Surrogate-model predictions for real and hypothetical materials (not first-principles results)

ML-r2SCAN run on Ca4IrAu (C2/c) finished: interband ε2 (1.25 eV) = 23.9